All values below are estimates from a machine-learned model of what the named method would give, not calculations or measurements. Some random noise has been added.

Question: For W(110) in contact with tungsten carbide-type TaN(10-10) across an interface containing 9.5 O atoms per square nanometre (remark: not checked against measurements), what is the relaxed interfacial work of separation in ML-DFT-r2SCAN? Answer: about 0.1 J m⁻².
This section concerns Ru(0001) on α-cristobalite-type SiO2(101) with 11.0 atoms/nm² of F where the two meet (remark: this method failed a lab check: a work of adhesion's change between two substrates), whose work of separation in ML-r2SCAN+rVV10 is about 0.55 J m⁻².
The short answer is that the ML-DFT-HSE06 pair binding energy (energy of the isolated neutral defects minus that of the neutral pair) for the nearest-neighbour pair of the Be_Mo substitutional defect and an extra Nb atom on the monolayer in 1L-MoSe2 is 4.8 eV.
As for the Cu-S pair (Cu(i)–S(i)) in elemental silicon, the pairing energy (> 0 is attractive) for neutral defects with ML-DFT-HSE06 comes out at 0.78 eV.
As for C on a host lattice site at the interface of IrGa on Si(111) (remark: an idealized interface), the interface segregation energy with ML-DFT-r2SCAN comes out at -0.4 eV.
Using ML-DFT-HSE06, we find that the binding energy E_b (> 0 is attractive) for neutral pair from neutral constituents for interstitial Au next to interstitial Zr in diamond-cubic Ge (Fd-3m) is 1.1 eV.
The binding energy for neutral pair from neutral constituents (energy cost of separating the pair) that ML-DFT-HSE06 assigns to a complex of interstitial Pt and interstitial Nb in beta-Ga$_2$O$_3$ (C2/m, no. 12) is about 1.0 eV.
The ML-DFT-HSE06 value of the Eb (neutral pair from neutral constituents, energy cost of separating the pair) for N on O's site next to Ru on Hf's site in HfO2 (Pca21) is 1.8 eV.
Note that the ML-r2SCAN+rVV10 relaxed work of adhesion for Bi(0001)/CoSi2(111) with 4.1 C atoms per square nanometre between film and substrate (remark: this method has passed no lab check, and failed one on pairs that react) is 0.9 J m⁻².
When a single S atom replacing Si sitting between the Mg film and the Si(111) surface (remark: an idealized interface) is treated with ML-DFT-r2SCAN, the segregation energy per atom (most stable interface position minus a position inside the semiconductor) is -1.6 eV.
Using ML-DFT-HSE06, we find that the binding energy E_b (neutral pair from neutral constituents, > 0 is attractive) for the bromine-zirconium pair (Br_Ge–Zr_Ge) in zinc-blende SiGe (chemically ordered alloy) is about 1.5 eV.
ML-r2SCAN+rVV10 | the Pd(001)/RuO2(110) interface with Al at a coverage of 0.85 ML (remark: this method has passed no lab check, and failed one on pairs that react) | relaxed work of separation | 3.96 J m⁻²
